Predictions of a model fitted to DFT for real and hypothetical materials:

compound; symmetry; case; functional; remark; result
a-BaO-SiO2-TeO2 (36 mol% SiO2 and 19 mol% TeO2, balance BaO); -; -; ML-r2SCAN with HSE06's shift; "a learned potential made the glass; this method failed a lab check"; estimated optical gap E_opt from Tauc extrapolation 4.34 eV
Hf5Sn3/AlN(0001); -; -; ML-r2SCAN with HSE06 band edges; this method failed a lab check; barrier height Φ_Bn 2.17 eV
Zr5N2; Pbcn; -; ML-PBEsol; -; modulus of rigidity (G) 77 GPa
RbAg2AuS2; C2/m, no. 12; -; ML-HSE06; -; estimated energy gap 2.44 eV
SrSiH(011) slab; Cmcm, no. 63; -; ML-r2SCAN; -; specific surface energy 0.58 J/m²
interface between Mo(110) and Ti-ended Ti3SiC2(0001); -; -; ML-r2SCAN+rVV10; this method failed a lab check; ideal work of separation (W_sep) 5.01 J/m²
La0.5Y0.5ScO3/BaTiO3 on Sr0.5Ca0.5SnO3(001); -; -; an ML model of a dielectric-dependent hybrid + spin-orbit coupling; this method failed a lab check; conduction band discontinuity ΔE_c (positive if higher in BaTiO3) -2.87 eV
Y3PtCu2(001) slab; Cm, no. 8; -; ML-r2SCAN; -; specific surface energy 1.02 J/m²
I-42m V3S(110) on I41/amd TiO2(112); -; -; ML-r2SCAN+rVV10 with HSE06 band edges; this method failed a lab check; barrier height Φ_Bn 0.18 eV
a-S3Sb4Se88Si5; -; -; ML-r2SCAN+D3; a learned potential made the glass; formation energy per atom (ΔE_f) 0.01 eV per atom
Fe2Be2Al; P4/mbm, no. 127; -; ML-r2SCAN; -; modulus of rigidity (G) 104 GPa
interface between Cu3Au(111) and baddeleyite-structured ZrO2(−111); -; -; ML-r2SCAN+rVV10; this method failed a lab check; ideal work of separation (W_sep) 0.92 J/m²
Ba2Be3Cd3Ge8P16; P-6, no. 174; -; ML-r2SCAN; -; direction-averaged coefficient of linear thermal expansion (CLTE) at room temperature 7.7 10⁻⁶/K
PdSn4 on Ge(110); -; -; ML-r2SCAN; -; interface energy E_int 0.59 J/m²
monolayer PtTe2 on ZrTe2; -; -; ML-r2SCAN+rVV10; -; energy per unit area to separate the interface into unrelaxed slabs 0.26 J/m²
Pnma Ca2SiO4(010) on Pnma YScO3(001); -; -; ML-r2SCAN+rVV10; this method failed a lab check; separation work 1.72 J/m²
Zn(10-10)/monolayer PbI2; -; -; ML-r2SCAN+rVV10 with HSE06 band edges; this method failed a lab check; barrier height Φ_Bn 0.01 eV
a-Ga16S47Te37; -; -; an ML model of a learned potential; -; mass density (ρ) 4.30 g/cm³
FeSnIrPbO4; Cm, no. 8; T = 300 K; ML-r2SCAN+U+rVV10; -; lattice thermal conductivity without isotope scattering 3.09 W/(m·K)
Fm-3m MgO(100) on P63/mcm Hf5Ge3(10-10); -; -; ML-r2SCAN+rVV10; this method failed a lab check; separation work 1.53 J/m²
C4H5CdN2O4P; P2_1/c, no. 14; -; ML-r2SCAN+rVV10; -; bulk modulus K 30.0 GPa
a-Si0.5Y0.29Al0.21OxNy (N/(N+O) = 0.37); -; -; ML-r2SCAN; a learned potential made the glass; estimated E_gap (incl. tail states) 3.49 eV
Sr4As2O; I4/mmm, no. 139; -; ML-r2SCAN; -; r2SCAN high-frequency relative permittivity 6.70
Nb3Se3S; P6_3/m, no. 176; -; ML-HSE06; -; estimated energy gap 0.00 eV
Ag; Fm-3m; dilute Sc solute; ML-r2SCAN; -; solution energy referenced to the solute's elemental chemical potential -0.50 eV
Y5In4; Pnma, no. 62; -; ML-PBEsol; -; heat of formation -0.55 eV per atom
Tm2Ta5; I4/mmm; -; ML-r2SCAN; 4f levels left out; estimated energy gap 0.00 eV
Li2ScO2F; C2/c; -; ML-r2SCAN; -; estimated energy gap 4.96 eV
MgTiPt2; P4/mmm; (112) surface; ML-r2SCAN+rVV10; -; work function Φ 4.18 eV
Al(111) on LiYF4(101) (scheelite structure); -; -; ML-r2SCAN+rVV10; this method failed a lab check; ideal work of separation (W_sep) 0.36 J/m²
SrLa2WO7; P21/c; -; ML-r2SCAN; -; isotopically pure average lattice thermal conductivity at room temperature (r2SCAN, BTE) 2.26 W/(m·K)
β-Al1.25In0.5Ga0.25O3/β-Al1.25In0.25Ga0.5O3 heterojunction, coherently strained to (010)-oriented β-Ga2O3; -; -; an ML model of a dielectric-dependent hybrid + spin-orbit coupling; this method failed a lab check; valence band discontinuity ΔE_v (positive if higher in β-Al1.25In0.5Ga0.25O3) -0.01 eV